Predictions of a model fitted to DFT for known or invented materials (not calculations):

At the ML-r2SCAN+rVV10 level, the (101) facet of Ba5Sn2Te2 (Cmce) shows a surface energy of 0.6 J/m2.

According to ML-r2SCAN, without spin-orbit coupling, over all directions, Sr2Ga3Si3O12F (P21/m) has a mean electron mass of 0.5 m_e.